However they are worded, all statements below give machine-learned estimates of the named method's results, not calculations or measurements. Some random noise has been added.

Modelling V2O5(001) (shcherbinaite structure) coated with Cu(001), with B at a dose of 3.3e14 cm^-2 at the boundary (remark: not checked against measurements) with ML-estimated r2SCAN, one finds that the relaxed work of separation (impurity left on the energetically preferred surface) is 0.7 J/m2.
For Mg(0001) deposited over a sheet density of 1.2e15 O atoms per cm² on rhombohedral MoB2-type MoB2(10-14) (remark: this method has passed no lab check, and failed one on pairs that react), ML-estimated r2SCAN+rVV10 gives the work of separation as 0.9 J/m2.
System: an interface holding C at a dose of 1.4e15 cm^-2 between Li(110) and TaN-ended Ta2N(-12-11) (ε-Fe2N structure) (remark: this method has passed no lab check, and failed one on pairs that react); functional: ML-estimated r2SCAN+rVV10; interfacial work of separation (both surfaces relaxed, impurity retained by the one that binds it more strongly): 2.59 J/m2.
Density functional theory with ML-estimated HSE06 puts the defect-defect binding energy for a vacancy on the Sr sublattice and substitutional Na on the Sr site on neighbouring sites in tetragonal SrTiO3 (remark: all defects neutral) at -0.5 eV.
Checked the ML-estimated r2SCAN relaxed interfacial work of separation for Ag(001) bonded to delafossite-type PdCoO2(01-12) with 9.3 atoms of B per square nanometre in between (remark: not checked against measurements) and got about 0.2 J/m².
